- Cu₃CrTe₄ [P-43m, No. 215], Mo at the Cr position, defect formation energy minimized over growth conditions: ML-r2SCAN+rVV10 with HSE06 band edges (remark: further charges may be stable) E_f(q = 0, EF = E_VBM) 0.53 eV
- CdP2 [C2/c], Se on P's site, in the growth that favours it most: ML-r2SCAN with HSE06 band edges (remark: further charges may be stable) E_f(q = 0, EF = E_VBM) 1.79 eV
- Li₇NbGa₇Cu₁₇Se₃₂ [P2₁/m, No. 11], antisite Ga on the Cu sublattice, defect formation energy minimized over growth conditions: ML-r2SCAN with HSE06 band edges (remark: further charges may be stable) E_f(q = 0, EF = E_VBM) 1.04 eV
- FeSbSe [P2₁/c, No. 14], H in an interstitial position, defect formation energy minimized over growth conditions: ML-r2SCAN with HSE06 band edges (remark: further charges may be stable) E_f(q = 0, EF = E_VBM) 1.61 eV
- Ca₅Mg₅Te₂Se₆S₂ [P-1, No. 2], antisite Te on the S sublattice, defect formation energy minimized over growth conditions: ML-r2SCAN+rVV10 with HSE06 band edges (remark: further charges may be stable) E_f(q = 0, EF = E_VBM) 0.06 eV
- Ca₃HfZr₂N₆ [C2/m, No. 12], Li at the Ca position, defect formation energy minimized over growth conditions: ML-r2SCAN with HSE06 band edges (remark: further charges may be stable) E_f(q = 0, EF = E_VBM) 1.72 eV
- Sr₂ZnO₃ [Pnma, No. 62], Br at the O position, defect formation energy minimized over growth conditions: ML-r2SCAN with HSE06 band edges (remark: further charges may be stable) E_f(q = 0, EF = E_VBM) 3.64 eV
- chalcopyrite lithium aluminum telluride, native Te interstitial, defect formation energy minimized over growth conditions: ML-r2SCAN+rVV10 with HSE06 band edges (remark: further charges may be stable) E_f(q = 0, EF = E_VBM) 1.64 eV
- BaAu2GeS4 [Pban], Ba vacancy, in the growth that favours it most: ML-r2SCAN with HSE06 band edges (remark: further charges may be stable) E_f(q = 0, EF = E_VBM) 2.13 eV
- MgCd₂ZnTe₄ [I-4, No. 82], Li at the Zn position, defect formation energy minimized over growth conditions: ML-r2SCAN+rVV10 with HSE06 band edges (remark: further charges may be stable) E_f(q = 0, EF = E_VBM) 1.08 eV
- BaAs₂ [P2₁/c, No. 14], H in an interstitial position, defect formation energy minimized over growth conditions: ML-r2SCAN with HSE06 band edges (remark: further charges may be stable) E_f(q = 0, EF = E_VBM) 1.66 eV
- CaSnF₆ [R-3, No. 148], O at the F position, defect formation energy minimized over growth conditions: ML-r2SCAN with HSE06 band edges (remark: further charges may be stable) E_f(q = 0, EF = E_VBM) 2.16 eV
- CdAcPS [R3m, No. 160], antisite P on the S sublattice, defect formation energy minimized over growth conditions: ML-r2SCAN+rVV10 with HSE06 band edges (remark: further charges may be stable) E_f(q = 0, EF = E_VBM) 1.14 eV
- Ba₃GaSe₄Br [I4/mcm, No. 140], Br monovacancy, defect formation energy minimized over growth conditions: ML-r2SCAN+rVV10 with HSE06 band edges (remark: further charges may be stable) E_f(q = 0, EF = E_VBM) 1.22 eV
- barium hexafluoroplumbate [R-3, No. 148], S at the F position, defect formation energy minimized over growth conditions: ML-r2SCAN with HSE06 band edges (remark: further charges may be stable) E_f(q = 0, EF = E_VBM) 7.36 eV
- AlTlF₆ [R-3, No. 148], F monovacancy, defect formation energy minimized over growth conditions: ML-r2SCAN with HSE06 band edges (remark: further charges may be stable) E_f(q = 0, EF = E_VBM) 1.88 eV
- scandium aluminate [Pnma, No. 62], H in an interstitial position, defect formation energy minimized over growth conditions: ML-r2SCAN with HSE06 band edges (remark: further charges may be stable) E_f(q = 0, EF = E_VBM) 4.10 eV
- YAgSe₂ [P2₁2₁2₁, No. 19], Li in an interstitial position, defect formation energy minimized over growth conditions: ML-r2SCAN with HSE06 band edges (remark: further charges may be stable) E_f(q = 0, EF = E_VBM) 1.76 eV
- Ag2SiSe3 [Imm2], P on Si's site, in the growth that favours it most: ML-r2SCAN+rVV10 with HSE06 band edges (remark: further charges may be stable) E_f(q = 0, EF = E_VBM) 0.96 eV
- SrAs [P-62m, No. 189], As monovacancy, defect formation energy minimized over growth conditions: ML-r2SCAN+rVV10 with HSE06 band edges (remark: further charges may be stable) E_f(q = 0, EF = E_VBM) 0.69 eV
- ordered Hg₀.₂₅Cd₀.₇₅S [P-43m, No. 215], Dy at the Hg position, defect formation energy minimized over growth conditions: ML-r2SCAN+rVV10 with HSE06 band edges (remark: further charges may be stable) E_f(q = 0, EF = E_VBM) 1.46 eV
- gallia [Pbcn, No. 60], native O interstitial, defect formation energy minimized over growth conditions: ML-r2SCAN with HSE06 band edges (remark: further charges may be stable) E_f(q = 0, EF = E_VBM) 4.21 eV
- ordered CdSe₀.₂₅S₀.₇₅ [R3m, No. 160], Fe at the Cd position, defect formation energy minimized over growth conditions: ML-r2SCAN+rVV10 with HSE06 band edges (remark: further charges may be stable) E_f(q = 0, EF = E_VBM) 0.35 eV
- iron ditelluride [Pnnm, No. 58], Ag at the Te position, defect formation energy minimized over growth conditions: ML-r2SCAN with HSE06 band edges (remark: further charges may be stable) E_f(q = 0, EF = E_VBM) 2.32 eV
- BiSbO4 [C2/c], Br on O's site, in the growth that favours it most: ML-r2SCAN with HSE06 band edges (remark: further charges may be stable) E_f(q = 0, EF = E_VBM) 3.56 eV
- V₂Pd₃Se₈ [Pbam, No. 55], antisite vanadium on the Pd sublattice, defect formation energy minimized over growth conditions: ML-r2SCAN with HSE06 band edges (remark: further charges may be stable) E_f(q = 0, EF = E_VBM) 0.75 eV
- AgInSeS [Cc, No. 9], H in an interstitial position, defect formation energy minimized over growth conditions: ML-r2SCAN+rVV10 with HSE06 band edges (remark: further charges may be stable) E_f(q = 0, EF = E_VBM) 1.73 eV
- CaSi4O9 [P321], interstitial O, in the growth that favours it most: ML-r2SCAN with HSE06 band edges (remark: further charges may be stable) E_f(q = 0, EF = E_VBM) 3.11 eV
- ordered In₂Se₀.₇₅S₂.₂₅ [P-1, No. 2], Sb at the Se position, defect formation energy minimized over growth conditions: ML-r2SCAN+rVV10 with HSE06 band edges (remark: further charges may be stable) E_f(q = 0, EF = E_VBM) 1.10 eV
- Hf₂N₂Se [P6₃/mmc, No. 194], Nb at the Hf position, defect formation energy minimized over growth conditions: ML-r2SCAN with HSE06 band edges (remark: further charges may be stable) E_f(q = 0, EF = E_VBM) 1.14 eV
- Y6SO12 [R-3], Cl on O's site, in the growth that favours it most: ML-r2SCAN with HSE06 band edges (remark: further charges may be stable) E_f(q = 0, EF = E_VBM) 3.49 eV
- ordered CdTe₀.₂₅Se₀.₇₅ [R3m, No. 160], C at the Te position, defect formation energy minimized over growth conditions: ML-r2SCAN+rVV10 with HSE06 band edges (remark: further charges may be stable) E_f(q = 0, EF = E_VBM) 3.98 eV